Estimates, from a fitted model

Columns: ML-estimated forbidden gap [electronvolts]; ML-estimated Debye characteristic temperature [kelvins]
La2NI3, 3.4, 140
As1.2P0.8Te3, 0.75, 180
RbTiP0.98As0.02O5, 3.3, 490
Sm0.8Nd1.2O3, 4.7, 380
KDyS2O8, 7.4, 350
Fe2.99Al0.01BrO4, 2.0, 340
TaLiK2S4, 3.2, 180
PdO0.94Cl0.06, 1.0, 310
IrCoCr2O6, 1.3, 450
LaCr0.96Ca0.04O3, 3.0, 530
O4H19Cs19Hg7Sb4Se19 (Cmcm), 1.9, 120
Eu3P5O12 (I-43m), 3.1, 330
Ga1.33In0.67Se3, 2.2, 220
Pr3RuCl2.76Br0.24, 0.67, 210
Tb6MgGe2Se14, 1.8, 240
PbRbCO3F (P-6m2), 4.3, 230
HgK2SiSe4, 2.5, 160
Cu0.5GePb1.69Hg0.06S4, 1.6, 200
Rb3Ga3Si7Se20, 2.7, 200
MnF1.8Cl0.2, 8.6, 380
SnKS2Br, 2.3, 180
CeBr0.05Cl0.95O, 3.2, 320
Cs2AgBi0.47Sb0.53Br6, 2.1, 140
EuSrPO, 0.9, 270